# Neural-network predictions (not first-principles results)

Calculations on AcMn2NO8 [I-4] with ML-r2SCAN+U yield a valence-band hole effective mass of 8.0 m_0.
Calculations on Ra<sub>3</sub>Rh<sub>12</sub>PbO<sub>26</sub> [P-6m2, no. 187] with ML-r2SCAN yield a direction-averaged coefficient of linear thermal expansion (CLTE) at 300 K of 7.5 ×10⁻⁶ K⁻¹.
With ML-r2SCANh, we obtain for Bi<sub>5</sub>TiNbWO<sub>15</sub> [Cc, no. 9] an estimated bandgap of 3.44 eV.
With ML-r2SCAN, we obtain for BaCa<sub>2</sub>SiGe<sub>11</sub>WN<sub>20</sub> [C2/m, no. 12] an ε<sub>∞</sub> (r2SCAN) of 5.26.
With ML-HSE06, we obtain for Pb on Cd's site in KPrCdS3 [R3m] (remark: further charges may be stable; 4f levels left out) a transition level ε(+1/0) measured from the VBM of 0.74 eV.
Calculations on LiMoOsAl [F-43m, no. 216] with ML-HSE06 yield an estimated bandgap of 0.20 eV.
With ML-r2SCAN+rVV10, we obtain for C6H4Cl3CsN2O3 [P21/m] an E<sub>form</sub> of -0.54 eV atom⁻¹.
Calculations on ordered ZnSe<sub>0.2</sub>Te<sub>0.8</sub> [I-4m2, no. 119] with ML-r2SCAN yield a valence-band hole effective mass of 0.56 m_0.
Calculations on amorphous SiO<sub>2</sub>/HfO<sub>2</sub> with a mixed-oxide dipole layer (75% Ge, 25% Y) with ML-r2SCAN (remark: a learned potential made the glass; this method failed a lab check; the HfO2 is largely crystalline) yield a ΔV<sub>th</sub> of -0.118 V.
Calculations on the (110) surface of SrPdH3 [Pm-3m] with ML-r2SCAN yield a work function of 3.39 eV.
With ML-r2SCAN+U, we obtain for BaCu<sub>2</sub>O<sub>4</sub> [Imma, no. 74] a high-frequency relative permittivity of 5.54.
Calculations on trigonal Te(10-10) deposited on tetragonal Cu<sub>2</sub>ZnSiTe<sub>4</sub>(001) with ML-r2SCAN+rVV10 with HSE06 band edges yield a valence band offset of Te with respect to Cu<sub>2</sub>ZnSiTe<sub>4</sub> of -0.09 eV.
With ML-r2SCAN, we obtain for Ca<sub>3</sub>Mg<sub>12</sub>Pt<sub>2</sub>Rh [R-3m, no. 166] a bulk elastic modulus of 46.8 GPa.
With ML-r2SCAN+rVV10, we obtain for a (10-12) slab of pentatitanium trisilicide [P6<sub>3</sub>/mcm, no. 193] a work function of 4.19 eV.
Calculations on F substituting for O in gallia [C2/m, no. 12] (in the growth that favours it most) with ML-r2SCAN with HSE06 band edges (remark: further charges may be stable) yield a formation energy ΔE<sub>f</sub> with the Fermi level at the center of the bandgap of -0.87 eV.
Calculations on the Ac–Mn exchange defect in Ac<sub>2</sub>Mn<sub>2</sub>S<sub>3</sub>Se<sub>2</sub> [I4/mmm, no. 139] (charge: 0) with ML-r2SCAN yield a formation energy of a close antisite pair of 2.14 eV.
With ML-r2SCAN with HSE06 band edges, we obtain for a HfNi<sub>2</sub>Ga/3C-SiC(100) Schottky junction (remark: this method failed a lab check) a Schottky barrier to the conduction band of 0.61 eV.
With ML-HSE06, we obtain for cobalt tribromide [R-3c, no. 167] an estimated bandgap of 1.33 eV.
With ML-HSE06, we obtain for Be<sub>4</sub>Si<sub>3</sub>Ag<sub>8</sub>SnO<sub>16</sub> [Pm, no. 6] (remark: without LO-TO splitting) a highest Γ-point phonon frequency of 1023 cm-1.
With ML-r2SCAN+rVV10 with HSE06 band edges, we obtain for a S monovacancy in Cs<sub>2</sub>Au<sub>2</sub>P<sub>2</sub>S<sub>6</sub> [C2/m, no. 12] (remark: further charges may be stable) a transition level ε(+1/0) measured from the VBM of 0.25 eV.
With ML-r2SCAN+rVV10, we obtain for the Cd(10-10)/single-layer PtTe<sub>2</sub> junction an unrelaxed W<sub>sep</sub> of 0.52 J m-2.
Calculations on Te substituting for I in praseodymium oxide iodide [P4/nmm, no. 129] with ML-r2SCAN+rVV10 with HSE06 band edges (remark: further charges may be stable; 4f levels left out) yield a transition level ε(+1/0) measured from the VBM of 0.91 eV.
Calculations on RbHfReN<sub>4</sub> [R-3m, no. 166] with ML-r2SCAN+rVV10 yield an E<sub>form</sub> of -0.82 eV atom⁻¹.
With ML-PBEsol, we obtain for Hf6CoGeSb [P-6] a rigidity modulus of 73 GPa.